Machine-learning estimates (not first-principles results).

crystal; space group; case; functional; remark; result
trigonal MgCl₂(0001)/tetragonal Bi₂OS₂(001) heterojunction, fit 2; -; -; ML-r2SCAN+rVV10 with HSE06 band edges; -; valence offset (film less substrate) -3.52 eV
Sc₄Li₁₂Sr₅O₇; P1̄, triclinic; -; ML-r2SCAN; -; phonon-limited resistivity at 300 K 32.2 μΩ cm
CdRu₃W₃; P6/mmm, hexagonal; -; ML-r2SCAN; -; plasma frequency 4.05 eV
MoTaSr₂O₆(150) surface; C222₁, orthorhombic; from the bulk band edges; ML-HSE06; -; ionization energy 3.87 eV
film of ZrNi₃ on Si(001); -; -; ML-r2SCAN; -; interface energy 0.16 J/m²
1T-TaS₂–1L-MoS₂ interface; -; -; ML-r2SCAN+rVV10; -; unrelaxed work of separation 0.31 J/m²
GaAsP (50% P)/GaAsP (62.5% P) interface on a (110) InP substrate; -; -; ML-HSE06 with spin–orbit coupling; this method failed a lab check; electron barrier from the first layer into the second 0.03 eV
Y₈Ge(101̄0) surface; P6̄2m, hexagonal; -; ML-r2SCAN; -; work function 3.15 eV